ML estimates for materials that may not exist

compound  space group  functional  remark  result
TiAl$_{2}$/BeTe(110) stack  -  ML-DFT (r2SCAN)  -  interface energy 1.07 J/m²
Ag3TaSe3S  R3m  ML-DFT (r2SCAN)  without LO-TO splitting  highest Γ-point phonon frequency 360 cm^-1
FeSeO3  Pnma  ML-DFT (r2SCAN)  without LO-TO splitting  highest Γ-point phonon frequency 755 cm^-1
Fe$_{6}$GeInLa$_{7}$Sb$_{2}$  P4mm  ML-DFT (r2SCAN)  -  ω$_{p}$ 1.65 eV
AlLa$_{2}$MgO$_{6}$  R$\bar{3}$  ML-DFT (r2SCAN)  -  shear modulus of elasticity 71 GPa
Ag$_{9}$Cs$_{2}$RbSe$_{6}$  P$\bar{4}$m2  ML-DFT (r2SCAN)  -  average linear thermal expansion coefficient at 300 K 22.4 ppm/K
Ag$_{4}$Al$_{8}$Sr  I4/mmm  ML-DFT (r2SCAN)  -  ω$_{p}$ 4.68 eV
AlO$_{3}$Rh  P1  ML-r²SCAN+U  -  predicted bandgap energy 1.78 eV